Values estimated by a neural network for known or invented materials (not calculations)

When SrSnO3(001) covered by Ag(111) is calculated with ML-r2SCAN+rVV10 with HSE06 band edges, the electron Schottky barrier is 0.44 eV. When YPO4(100) covered by Cd(0001) is calculated with ML-r2SCAN+rVV10 with HSE06 band edges, the electron Schottky barrier is 3.16 eV. We ran ML-r2SCAN+rVV10 with HSE06 band edges on CaO(110) covered by Mo(110) and found that its electron Schottky barrier is 1.54 eV. When MgAl2O4(001) covered by Zr(0001) is calculated with ML-r2SCAN+rVV10 with HSE06 band edges, the electron Schottky barrier is 2.27 eV.